# Properties predicted by machine learning for real and hypothetical materials (not simulated directly)

crystal, functional, remark, work of separation per unit area [J/m2]
Pnma Ni3B(010) on P213 FeSi(100), ML-r²SCAN+rVV10, this method failed a lab check, 4.97
cubic LuRh₂ (100) on rosiaite-type PbSb₂O₆ (112̄0), ML-r²SCAN+rVV10, this method failed a lab check, 3.67
cubic BP (110) on orthorhombic Cu₂ZnSiS₄ (010), ML-r²SCAN+rVV10, this method failed a lab check, 0.64
"tetragonal LiOH (001) on cubic BAs (110), lattice match 3", ML-r²SCAN+rVV10, this method failed a lab check, 0.19
B1 LuN (100) on tetragonal MgF₂ (110), ML-r²SCAN+rVV10, this method failed a lab check, 0.70
fcc Cu (100) on hexagonal SrAgP (101̄0), ML-r²SCAN+rVV10, this method failed a lab check, 1.60
TiO₂ (112) (I4₁/amd) on orthorhombic Sr₃GeO (010), ML-r²SCAN+rVV10, this method failed a lab check, 1.50
cubic PrN (100) on stannite-type Ag₂ZnSnS₄ (001), ML-r²SCAN+rVV10, this method failed a lab check, 1.00
I41/amd Sn(101) on Fm-3m NaCl(110), ML-r²SCAN+rVV10, this method failed a lab check, 0.30
body-centered cubic Li (110) on half-Heusler NbFeSb (100), ML-r²SCAN+rVV10, this method failed a lab check, 2.02
tetragonal CuAlS₂ (103) on B1 LiF (100), ML-r²SCAN+rVV10, this method failed a lab check, 0.32
F-43m GaP(110) on Pa-3 ZnSe2(100), ML-r²SCAN+rVV10, this method failed a lab check, 0.70
Cmcm ZrGe2(010) on I41/a BaWO4(101), ML-r²SCAN+rVV10, this method failed a lab check, 0.77
eulytine-type Bi₄Ge₃O₁₂ (100) on trigonal Ti₃O (0001), ML-r²SCAN+rVV10, this method failed a lab check, 4.43
NaCl-type KI (100) on monoclinic CuNbO₃ (110), ML-r²SCAN+rVV10, this method failed a lab check, 0.44
cubic ScS (100) on trigonal Nd₂O₂S (0001), ML-r²SCAN+rVV10, this method failed a lab check, 0.98
cubic Ca (111) on bixbyite Gd₂O₃ (110), ML-r²SCAN+rVV10, this method failed a lab check, 1.31
"Cu3Au-type VIr₃ (110) on cubic ZnTe (110), lattice match 2", ML-r²SCAN+rVV10, this method failed a lab check, 2.45
Pm-3m ScPt3(100) on R-3m Ba2NF(0001), ML-r²SCAN+rVV10, this method failed a lab check, 1.43
Cmcm Ta3N5(001) on Pm-3m Ca3SnO(110), ML-r²SCAN+rVV10, this method failed a lab check, 1.83
tetragonal Ti₅Si₄ (100) on trigonal La₂O₃ (0001), ML-r²SCAN+rVV10, this method failed a lab check, 1.91
Fd-3m La2Zr2O7(110) on P3121 AlAsO4(01-12), ML-r²SCAN+rVV10, this method failed a lab check, 1.34
"tetragonal InGaP₂ (001) [zincblende (100)] on cubic ZrOS (100), lattice match 2", ML-r²SCAN+rVV10, this method failed a lab check, 1.72
hexagonal MoSe₂ (0001) on cubic FeSi (100), ML-r²SCAN+rVV10, this method failed a lab check, 0.98